Surrogate-model predictions

crystal & space group & system & theory & result \\
\hline
rock-salt MgO & - & N in interstitial configuration, q = -3 & ML-r2SCAN & migration enthalpy 2 eV \\
Si2N2O & Cmc21 & Co migration by the interstitial mechanism, orthorhombic, charge +2 & ML-estimated r2SCAN & long-range migration barrier 0.46 eV \\
Cu2O & Pn-3m & Ti interstitial [+2], cuprite & ML-r2SCAN & migration barrier 0.89 eV \\
SnO & P4/nmm & Co migration by the interstitial mechanism, tetragonal, charge +1 & ML-estimated r2SCAN & kinetic barrier to long-range diffusion 0.74 eV \\
HfO2 & Pca21 & Y migration by the interstitial mechanism, polar orthorhombic, charge +3 & ML-predicted HSE06 & energy barrier for diffusion (excluding formation) 2.57 eV \\
TaC & - & K_C with a neighbouring V_C, rock-salt & ML-estimated r2SCAN & energy barrier for diffusion (excluding formation) 4.27 eV \\
zinc-blende ZnTe & - & Be atom at an interstitial site in charge state +2 & surrogate r2SCAN & migration barrier 0.59 eV \\
C & Fd-3m & Zn migration by the interstitial mechanism, diamond-cubic, charge +2 & ML-predicted r2SCAN & migration barrier 2.07 eV \\
hafnon, HfSiO4 & - & Ge interstitial, q = -2 & ML-estimated r2SCAN & energy barrier for diffusion (excluding formation) 0.77 eV \\
W & Im-3m & As_W with a neighbouring V_W, bcc & ML-r2SCAN & long-range migration barrier 2.09 eV \\
SiC & F-43m & vacancy-mediated Nb diffusion, 3C, on Si's site, paired with a vacancy of Si, charge 0 & surrogate r2SCAN & kinetic barrier to long-range diffusion 4.5 eV \\
ZnO & - & substitutional K on the Zn sublattice diffusing with a Zn vacancy with charge -3, wurtzite & ML-r2SCAN & migration barrier 1.5 eV \\
La2O3 & - & P on O moving with a neighbouring V_O carrying total charge -1, hexagonal & estimated r2SCAN & long-range migration barrier 2.63 eV \\
zinc-blende GaP & - & -1 state of substitutional Nb on the Ga sublattice diffusing with a Ga vacancy & surrogate HSE06 & migration barrier 2.32 eV \\
zinc-blende ZnSe & - & Be on interstitial sites carrying total charge +2 & estimated r2SCAN & kinetic barrier to long-range diffusion 0.69 eV \\
GeO2 & - & interstitial N atoms in the +3 charge state, rutile & ML-estimated r2SCAN & energy barrier for diffusion (excluding formation) 1.47 eV \\